These calculated values have been blurred a little, so none is exact

compound & space group & system & theory & remark & result \\
\hline
theta-Al2O3 & C2/m & Hf_Al-V_Al complex & approximate HSE06 & at or just beyond a band edge in HSE06 & -2/-3 ionization level above the VBM 7.02 eV \\
monoclinic HfO2 & P21/c & La occupying one Hf site next to a vacant O site & approximate HSE06 & at or just beyond a band edge in HSE06 & transition level above valence band (-2/-3) 5.6 eV \\